# Estimates from a network trained on simulations for possibly hypothetical materials

Crystal; Method; Remark; Electron barrier [eV]
Sb(0001) contact to GeSe monolayer; ML-r2SCAN+rVV10 with HSE06 band edges; this method failed a lab check; 1.05
PtTe contact to MoSi2N4 monolayer; ML-r2SCAN+rVV10 with HSE06 band edges; this method failed a lab check; 1.08